Machine-learning estimates, not calculations

Compound, Method, Remark, W_sep [J/m²]
P63/mmc Zr(0001) on Pm-3n Nb3Au(100), estimated r2SCAN+rVV10, -, 3.95
A15 W(110)/orthorhombic Sr2SnS4(010) interface, estimated r2SCAN+rVV10, this method failed a lab check: work of separation, 2.08
cubic RuGe(100)/tetragonal SnO2(101) interface, estimated r2SCAN+rVV10, -, 1.66
TiSi2(001) (Cmcm)/rhombohedral Pt2Te3(0001) interface, estimated r2SCAN+rVV10, -, 0.89
cubic PtSn2(111)/B1 NaI(100) interface, estimated r2SCAN+rVV10, this method failed a lab check: work of separation, 0.29
R-3m Sb(0001) on Pnma Cr3C2(100), estimated r2SCAN+rVV10, -, 2.03
P-3m1 PtSe2(0001) on P4/mmm PdHg(110), estimated r2SCAN+rVV10, -, 0.8
A15 Nb3Au(111)/hexagonal Ru7B3(0001) interface, estimated r2SCAN+rVV10, -, 5.62
zircon-type HfSiO4(100)/orthorhombic CaBr2(010) interface, estimated r2SCAN+rVV10, -, 0.56
Fm-3m NaH(100) on F-43m BeTe(110), estimated r2SCAN+rVV10, -, 0.24
tetragonal MoO2(001)/orthorhombic Ni3B(001) interface, estimated r2SCAN+rVV10, -, 2.47
rhombohedral RbErS2(0001)/tetragonal BaS3(100) interface, estimated r2SCAN+rVV10, -, 0.49
Au(111) on top of Zr-terminated orthorhombic perovskite-structured SrZrO3(010), estimated r2SCAN+rVV10, this method failed a lab check: a work of adhesion's change between two substrates, 0.96
hexagonal NbB2(0001)/hexagonal Ta2GaC(0001) interface, estimated r2SCAN+rVV10, -, 6.71
I4/mmm Ba2ZrS4(001) on P-1 HfZrO4(001) [baddeleyite (001)], estimated r2SCAN+rVV10, -, 1.09
hexagonal TiB2(10-12)/orthorhombic RbO(011) interface, estimated r2SCAN+rVV10, this method failed a lab check: work of separation, 0.61
R-3m RbNdS2(0001) on R-3m GeSb2Te4(0001), estimated r2SCAN+rVV10, -, 0.3
trigonal ZrTe2(0001)/trigonal SrZn2P2(0001) interface, estimated r2SCAN+rVV10, this method failed a lab check: work of separation, 0.59
B1 MgO(100)/chalcopyrite-type CuPN2(101) interface, estimated r2SCAN+rVV10, -, 1.09
face-centered cubic Pt(110)/cubic IrP3(100) interface, estimated r2SCAN+rVV10, this method failed a lab check: work of separation, 3.91
4H-CdBr2(0001) [4H polytype]/trigonal Nd2O2S(0001) interface, estimated r2SCAN+rVV10, -, 0.42
hexagonal Hf5Ge3(0001)/C54 RuAl2(001) interface, estimated r2SCAN+rVV10, this method failed a lab check: work of separation, 2.85
face-centered cubic Pb(110)/hexagonal Zr3Al3C5(0001) interface, estimated r2SCAN+rVV10, -, 1.4
cubic ZrIr3(100)/Cu3Au-type NbIr3(110) interface, estimated r2SCAN+rVV10, -, 6.09
orthorhombic WTe2(001)/cubic InSb(111)A interface, estimated r2SCAN+rVV10, this method failed a lab check: work of separation, 0.32
hexagonal AuSn(10-10)/hexagonal V2AlC(10-10) interface, estimated r2SCAN+rVV10, -, 1.87
orthorhombic Pd7Se4(010)/tetragonal CoPt(001) interface, estimated r2SCAN+rVV10, -, 3.26
monoclinic Cu2GeSe3(010)/cubic K2Se(110) interface, estimated r2SCAN+rVV10, -, 0.69
tetragonal Sn(110)/orthorhombic KAuO2(011) interface, estimated r2SCAN+rVV10, this method failed a lab check: work of separation, 0.62
cubic BaSnO3(110)/hexagonal YSF(10-10) interface, estimated r2SCAN+rVV10, -, 1.38
orthorhombic ScSi(010)/antifluorite K2Te(110) interface, estimated r2SCAN+rVV10, this method failed a lab check: work of separation, 0.58
α-Ta(110)/hexagonal close-packed Os(10-10) interface, estimated r2SCAN+rVV10, -, 6.61